Predictions of a model fitted to DFT for possibly hypothetical materials.

With ML-DFT (r2SCAN), we obtain for PtPS (Pca21) a position of the strongest infrared absorption band of 389 1/cm.